Please note that all values here are machine-learned estimates of the indicated method's results, not actual calculations or measurements. Some random noise has been added.

Using estimated r2SCAN+rVV10, we find that the work of separation (relaxed separated slabs minus the joined interface, per unit area, with the impurity on its preferred side) for Cu(111) in contact with anti-CdI2-type Nb2C(01-11) across an interface containing Zr at a dose of 4.2e14 cm^-2 (remark: this method has passed no lab check, and failed one on pairs that react) is 3.4 J/m2.
In estimated r2SCAN+rVV10, the relaxed work of separation (impurity left on the energetically preferred surface) associated with Ru(0001) on baddeleyite-type ZrO2(-111) with 9.0 Cl atoms per square nanometre where the two meet (remark: this method failed a lab check: a work of adhesion's change between two substrates) is 0.8 J/m².
The estimated r2SCAN+rVV10 data give the work of separation (relaxed, with the impurity staying on whichever surface gives the lower energy) for a layer of W(110) on a substrate of WSi2(110) (molybdenum disilicide structure) with 10.6 atoms/nm² of S sandwiched between them (remark: this method has passed no lab check, and failed one on pairs that react) as about 1.1 J/m².
Modelling the interface between Pd(001) and rock salt-type NbN(001) containing a sheet density of 9.3e14 H atoms per cm² (remark: this method has passed no lab check, and failed one on pairs that react) with estimated r2SCAN+rVV10, one finds that the relaxed work of separation is about 2.1 J/m2.
